Properties predicted by machine learning.

| formula | theory | remark | E-modulus [GPa] |
|---|---|---|---|
| Ge₄₆Ga₉Se₄₅ glass | ML-r²SCAN+rVV10 | a learned potential made the glass | 39.5 |
| amorphous Nb83Y11Ni6 oxynitride with 20% N | ML-r²SCAN+rVV10 | a learned potential made the glass | 102 |
| Si₀.₇₆Ca₀.₁₃Y₀.₁₁O₀.₈₅₁N₀.₆₄₂ glass | ML-r²SCAN+rVV10 | a learned potential made the glass | 126 |
| 50Al₂O₃–50Li₂O glass (mol%) | ML-r²SCAN+rVV10 | a learned potential made the glass | 103 |
| Ge₂₅Sb₃₂As₁₃Te₃₀ glass | ML-r²SCAN+rVV10 | a learned potential made the glass | 30.0 |
| 73.5In₂O₃–23SnO₂–3.5Al₂O₃ glass (mol%) | ML-r²SCAN+rVV10 | a learned potential made the glass | 112 |
| amorphous Y73Nb23Ti4 oxide | ML-r²SCAN+rVV10 | a learned potential made the glass | 111 |
| 28.6Ga₂O₃-57.1SnO₂-14.3In₂O₃ glass (mol%) | ML-r²SCAN+rVV10 | a learned potential made the glass | 124 |
| Ge₂₈Ga₁₂Te₅₂S₈ glass | ML-r²SCAN+rVV10 | a learned potential made the glass | 26.3 |
| 59HfO₂–31.7SrO–9.3Sc₂O₃ glass (mol%) | ML-r²SCAN+rVV10 | a learned potential made the glass | 105 |
| amorphous Al50Si50 oxynitride with 55% N | ML-r²SCAN+rVV10 | a learned potential made the glass | 191 |
| 39Al₂O₃–58.2SiO₂–2.8P₂O₅ glass (mol%) | ML-r²SCAN+rVV10 | a learned potential made the glass | 96 |
| 66.7HfO₂–33.3Y₂O₃ glass (mol%) | ML-r²SCAN+rVV10 | a learned potential made the glass | 130 |
| 62SiO₂–38GeO₂ glass (mol%) | ML-r²SCAN+rVV10 | a learned potential made the glass | 58 |
| non-crystalline Ni₂₆Co₂₂P₃₄Al₁₈ | ML-r²SCAN | a learned potential made the glass; the modulus is about 15% above a fully relaxed glass's | 146 |
| Si₄₄H₅₆ glass (mass density 2.042 g cm⁻³) | ML-r²SCAN+rVV10 | a learned potential made the glass | 70 |
| 50.9Al₂O₃–21.6La₂O₃–27.6HfO₂ glass (mol%) | ML-r²SCAN+rVV10 | a learned potential made the glass | 116 |
| B₀.₇₃Al₀.₂₇O₁.₀₃₆N₀.₃₀₉ glass | ML-r²SCAN+rVV10 | a learned potential made the glass | 76 |
| 54TiO₂–40ZrO₂–6SiO₂ glass (mol%) | ML-r²SCAN+rVV10 | a learned potential made the glass | 126 |
| amorphous Co77Ta13W10 | ML-r²SCAN | a learned potential made the glass; the modulus is about 15% above a fully relaxed glass's | 174 |
| Ba₄₁C₂₀Sb₃₁B₈ glass | ML-r²SCAN | a learned potential made the glass; the modulus is about 15% above a fully relaxed glass's | 28.1 |
| N₃₈Hf₄₃Ni₁₉ glass | ML-r²SCAN | a learned potential made the glass; the modulus is about 15% above a fully relaxed glass's | 170 |
| amorphous Bi15Te85 | ML-r²SCAN+rVV10 | a learned potential made the glass | 20.1 |
| amorphous Al91Sr9 oxynitride with 41% N | ML-r²SCAN+rVV10 | a learned potential made the glass | 168 |